{"compound": "SrMgGa12Se4", "space_group": "R32", "method": "ML-r2SCAN", "predicted bandgap energy [eV]": 0.00}
{"compound": "orthorhombic Ca3Ag4Sn2Te6", "space_group": "Pmm2", "method": "ML-HSE06", "predicted bandgap energy [eV]": 0.25}
{"compound": "monoclinic Pb2LuRuO6", "space_group": "P21/c", "system": "(10-1) surface", "method": "ML-r2SCAN", "surface energy γ [J/m^2]": 0.94}
{"compound": "hexagonal Co3Si", "space_group": "P63/mmc", "system": "neutral silicon vacancy, Si-rich", "method": "ML-r2SCAN", "E_form [eV]": 2.30}